Machine-learning estimates, not calculations

compound, theory, remark, result
TaB(010) on a TmIn3(111) substrate, ML-r²SCAN+rVV10, -, ideal work of separation (W_sep) 3.47 J m⁻²
Al(001)/TaB(111) interface, ML-r²SCAN+rVV10, "this method has passed no lab check, and failed one on pairs that react", separation work 3.45 J m⁻²
MgCu2(100) on a Sr2Si(100) substrate, ML-r²SCAN+rVV10, this method failed a lab check: work of separation, ideal work of separation (W_sep) 1.82 J m⁻²
W2C(111) on an Os(0001) substrate, ML-r²SCAN+rVV10, -, ideal work of separation (W_sep) 5.06 J m⁻²
R-3m Bi2Te2Se(0001) on Pbca ZnAs(010), ML-r²SCAN+rVV10, -, ideal work of separation (W_sep) 0.31 J m⁻²
P-31c Ti3O(10-10) on I4/mmm HfH2(112), ML-r²SCAN+rVV10, -, ideal work of separation (W_sep) 2.98 J m⁻²
MgCu2(110) on a Rb2SnCl6(110) substrate, ML-r²SCAN+rVV10, this method failed a lab check: work of separation, ideal work of separation (W_sep) 1.12 J m⁻²
Zr(10-11) on a TiW(110) [bcc (110)] substrate, ML-r²SCAN+rVV10, -, ideal work of separation (W_sep) 3.91 J m⁻²
Ac(111) on an As(0001) substrate, ML-r²SCAN+rVV10, -, ideal work of separation (W_sep) 1.62 J m⁻²
Ru(10-10) on a tetragonal GeO2(101) substrate, ML-r²SCAN+rVV10, this method failed a lab check: work of separation, ideal work of separation (W_sep) 2.64 J m⁻²
Cmcm Fe3Al2Si4(010) on P6/mmm TiB2(10-12), ML-r²SCAN+rVV10, -, ideal work of separation (W_sep) 3.45 J m⁻²
LaRh(001) on a Rb2Se(110) substrate, ML-r²SCAN+rVV10, this method failed a lab check: work of separation, ideal work of separation (W_sep) 0.8 J m⁻²